Estimates for ideal, clean interfaces

| crystal | functional | remark | interface separation energy [J/m²] |
|---|---|---|---|
| hexagonal Li3P (0001) on zircon-type CaCrO4 (100) | ML-r2SCAN+rVV10 | - | 0.76 |
| orthorhombic YGe3 (010) on fluorite-type NiSi2 (111) | ML-r2SCAN+rVV10 | - | 2.4 |
| monoclinic BaBiO3 (111) on tetragonal AlInAs2 (112) [zincblende (110)] | ML-r2SCAN+rVV10 | - | 1.92 |
| Fm-3m YP(100) on P-3m1 CaI2(0001) | ML-r2SCAN+rVV10 | this method failed a lab check: work of separation | 0.26 |
| tetragonal CuInS2 (110) on orthorhombic Sr2Ta2O7 (010) | ML-r2SCAN+rVV10 | - | 0.81 |
| cubic CsBr (110) on cubic TbNiSb (110) | ML-r2SCAN+rVV10 | - | 0.8 |
| cubic TmAu (111) on tetragonal Ba2SnO4 (001) | ML-r2SCAN+rVV10 | this method failed a lab check: work of separation | 1.4 |
| tetragonal FePt (101) on tetragonal Hf3Si2 (100) | ML-r2SCAN+rVV10 | - | 3.74 |
| hexagonal ZrNi3 (0001) on hexagonal TaB2 (0001) | ML-r2SCAN+rVV10 | - | 4.82 |
| orthorhombic RuAs2 (001) on orthorhombic AgCuS (100) | ML-r2SCAN+rVV10 | - | 1.27 |
| Pm-3m YAg(110) on Cmcm ScSi(010) | ML-r2SCAN+rVV10 | - | 1.92 |
| C2/m Pt3Si(110) on P63/mmc Cd(0001) | ML-r2SCAN+rVV10 | - | 2.22 |
| P21/m HfSe3(001) on C2/c SrAl4O7(100) | ML-r2SCAN+rVV10 | - | 0.3 |
| cubic ScPd3 (100) on hcp Er (10-10) | ML-r2SCAN+rVV10 | - | 3.88 |
| orthorhombic ScGe (111) on TiO2 (100) [P42/mnm] | ML-r2SCAN+rVV10 | this method failed a lab check: work of separation | 1.18 |
| fcc Pt (100) on Heusler Co2MnSn (110) | ML-r2SCAN+rVV10 | - | 4.5 |